# Neural-network predictions for possibly hypothetical materials (not calculations)

Task: estimate the ML-r²SCAN+rVV10 result for Pnma Bi2S3(100) on Im-3m Ta(110) (remark: this method failed a lab check).
Answer: work of separation 3.22 J/m²

Task: estimate the ML-r²SCAN+rVV10 result for a Fm$\bar{3}$m LiCl(100)/F$\bar{4}$3m BN(110) junction (remark: this method failed a lab check).
Answer: work of separation 0.29 J/m²

Task: estimate the ML-r²SCAN+rVV10 result for a P$\bar{4}$2m AgIn$_{5}$Se$_{8}$(001)/R$\bar{3}$m KNdTe$_{2}$(10$\bar{1}$4) junction (remark: this method failed a lab check).
Answer: work of separation 0.47 J/m²

Q: What does ML-r²SCAN+rVV10 give for a F$\bar{4}$3m GaN(110)/F$\bar{4}$3m InAs(110) junction (remark: this method failed a lab check)?
A: The work of separation is 1.01 J/m².